Surrogate-model predictions

With ML-predicted r2SCAN+rVV10, we obtain for Li(110)/spinel-structured MgGa$_2$O$_4$(001) (remark: this method failed a lab check: a work of adhesion's change between two substrates) a separation work of 1.49 J m-2.
With ML-predicted r2SCAN+rVV10, we obtain for orthorhombic SrHfO$_3$(101) with a tetragonal PbTiO$_3$(100) overlayer an ideal work of separation (W$_{sep}$) of 3.07 J m-2.
With ML-predicted r2SCAN+rVV10, we obtain for TaN(11$\bar{2}$0) (P$\bar{6}$2m) with an α2-Ti$_3$Al(10$\bar{1}$0) overlayer an ideal work of separation (W$_{sep}$) of 4.59 J m-2.
With ML-predicted r2SCAN+rVV10, we obtain for P-3m1 BaMg2Sb2(0001) on P-3m1 Nd2O2S(0001) an ideal work of separation (W$_{sep}$) of 0.83 J m-2.
With ML-predicted r2SCAN+rVV10, we obtain for Fm-3m Pt(110) on R-3m RbHoSe2(10-14) (remark: this method failed a lab check: work of separation) an ideal work of separation (W$_{sep}$) of 1.7 J m-2.
With ML-predicted r2SCAN+rVV10, we obtain for orthorhombic YAlO$_3$(001) with a bcc V(110) overlayer (remark: this method failed a lab check: work of separation) an ideal work of separation (W$_{sep}$) of 2.34 J m-2.
Calculations on tetragonal AgAlSe$_2$(101) with an orthorhombic Mo$_2$C(010) overlayer with ML-predicted r2SCAN+rVV10 (remark: this method failed a lab check: work of separation) yield an ideal work of separation (W$_{sep}$) of 2.18 J m-2.
Calculations on orthorhombic SrCaSi(100) with a TaN(11$\bar{2}$0) (P$\bar{6}$m2) overlayer with ML-predicted r2SCAN+rVV10 (remark: this method failed a lab check: work of separation) yield an ideal work of separation (W$_{sep}$) of 2.16 J m-2.
With ML-predicted r2SCAN+rVV10, we obtain for orthorhombic OsAs$_2$(101) with a tetragonal TiAlN$_2$(001) [rock salt (100)] overlayer (remark: this method failed a lab check: work of separation) an ideal work of separation (W$_{sep}$) of 2.26 J m-2.
Calculations on orthorhombic Ti$_9$Se$_2$(010) with an orthorhombic W$_2$C(111) overlayer with ML-predicted r2SCAN+rVV10 yield an ideal work of separation (W$_{sep}$) of 3.87 J m-2.
Calculations on orthorhombic PdF$_4$(010) with a hexagonal Nb$_4$AlC$_3$(0001) overlayer with ML-predicted r2SCAN+rVV10 (remark: this method failed a lab check: work of separation) yield an ideal work of separation (W$_{sep}$) of 7.2 J m-2.
With ML-predicted r2SCAN+rVV10, we obtain for orthorhombic LaScO$_3$(001) with a monoclinic MgWO$_4$(110) overlayer an ideal work of separation (W$_{sep}$) of 1.31 J m-2.